Estimates for ideal, clean interfaces

{"formula": "Pnma cesium sulfide (100) with a Fm-3m strontium oxide (100) overlayer", "xc": "ML-r2SCAN+rVV10", "work of separation [J/m²]": 0.3}
{"formula": "P-3m1 MgBe2N2(0001) with a C2/c Ta6S(100) overlayer", "xc": "ML-r2SCAN+rVV10", "remark": "this method failed a lab check: work of separation", "work of separation [J/m²]": 1.92}
{"formula": "I4/mmm Na2HgO2(001) with a Cmcm niobium monoboride (001) overlayer", "xc": "ML-r2SCAN+rVV10", "remark": "this method failed a lab check: work of separation", "work of separation [J/m²]": 2.21}
{"formula": "P63/mmc Ru(0001) on P3121 GaAsO4(0001)", "xc": "ML-r2SCAN+rVV10", "remark": "this method failed a lab check: work of separation", "work of separation [J/m²]": 1.85}
{"formula": "Fd-3m carbon(111) with a P4/mmm BaNb7O9(001) overlayer", "xc": "ML-r2SCAN+rVV10", "remark": "this method failed a lab check: work of separation", "work of separation [J/m²]": 2.96}
{"formula": "Pt3Sn(111) on Al-ended V2AlC(0001) (211 MAX structure)", "xc": "ML-r2SCAN+rVV10", "remark": "this method has passed no lab check, and failed one on pairs that react", "work of separation [J/m²]": 4.08}
{"formula": "P4/mcc niobium tetratelluride (110) with a P63/mmc cadmium(10-10) overlayer", "xc": "ML-r2SCAN+rVV10", "work of separation [J/m²]": 0.59}
{"formula": "I-42d CaGeN2(001) with a Cmcm CaAg(001) overlayer", "xc": "ML-r2SCAN+rVV10", "remark": "this method failed a lab check: work of separation", "work of separation [J/m²]": 1.88}
{"formula": "Pm-3m potassium zinc fluoride (100) with a Pnma SrNbO3(010) overlayer", "xc": "ML-r2SCAN+rVV10", "remark": "this method failed a lab check: work of separation", "work of separation [J/m²]": 2.34}
{"formula": "P-4m2 AlInP2(100) [zincblende (110)] with a F-43m gallium phosphide (110) overlayer", "xc": "ML-r2SCAN+rVV10", "work of separation [J/m²]": 2.14}
{"formula": "R-3m PtCoO2(0001) with a C2/m tantalum diantimonide (10-1) overlayer", "xc": "ML-r2SCAN+rVV10", "work of separation [J/m²]": 3.54}
{"formula": "Pm-3n Nb3Au(111) with a P63mc Ru7B3(0001) overlayer", "xc": "ML-r2SCAN+rVV10", "work of separation [J/m²]": 5.93}
{"formula": "I41/amd Sn(100) on R-3m PtCoO2(0001)", "xc": "ML-r2SCAN+rVV10", "work of separation [J/m²]": 4.21}
{"formula": "P-6m2 TaN(10-10) on Cmm2 V2MoO8(010)", "xc": "ML-r2SCAN+rVV10", "remark": "this method failed a lab check: work of separation", "work of separation [J/m²]": 1.66}
{"formula": "Pbcn dimolybdenum carbide (010) with a P-3m1 tantalum hemicarbide (0001) overlayer", "xc": "ML-r2SCAN+rVV10", "work of separation [J/m²]": 5.34}
{"formula": "Cmcm calcium sulfate (001) with a Pmc21 AlGaN2(010) [wurtzite (10-10)] overlayer", "xc": "ML-r2SCAN+rVV10", "work of separation [J/m²]": 0.55}
{"formula": "P-4m2 AlGaAs2(100) [zincblende (110)] with a Fm-3m thorium(100) overlayer", "xc": "ML-r2SCAN+rVV10", "remark": "this method failed a lab check: work of separation", "work of separation [J/m²]": 2}
{"formula": "Pb(111) on HfSiO4(101) (zircon structure)", "xc": "ML-r2SCAN+rVV10", "remark": "this method failed a lab check: a work of adhesion's change between two substrates", "work of separation [J/m²]": 0.71}
{"formula": "P4/nmm HfSiS(001) with a Fm-3m cobalt(110) overlayer", "xc": "ML-r2SCAN+rVV10", "work of separation [J/m²]": 1.68}
{"formula": "P-3m1 dititanium oxide (0001) with a P-3m1 nickel ditelluride (0001) overlayer", "xc": "ML-r2SCAN+rVV10", "work of separation [J/m²]": 2.75}
{"formula": "titanium aluminide (101) on a silicon carbide (110) (zinc blende structure) substrate", "xc": "ML-r2SCAN+rVV10", "remark": "this method failed its lab check", "work of separation [J/m²]": 3.46}
{"formula": "I-42d cadmium germanium arsenide (100) with a Pnnm indium monosulfide (100) overlayer", "xc": "ML-r2SCAN+rVV10", "work of separation [J/m²]": 0.37}
{"formula": "I4/mcm Ir3Si(101) with a Fm-3m yttrium dodecaboride (111) overlayer", "xc": "ML-r2SCAN+rVV10", "work of separation [J/m²]": 5.31}
{"formula": "I41/a strontium molybdate (101) with a P63/mmc ruthenium(0001) overlayer", "xc": "ML-r2SCAN+rVV10", "remark": "this method failed a lab check: work of separation", "work of separation [J/m²]": 0.68}